Output of a DFT surrogate for real and hypothetical materials

Calculations on a N substitutional on F in BaF2 (barium fluoride) (Pnma, no. 62) (Δμ at the growth limit of lowest defect ΔHf) with ML-r2SCAN with HSE06 band edges (remark: further charges may be stable) yield a defect formation energy at mid-gap of 2.56 eV.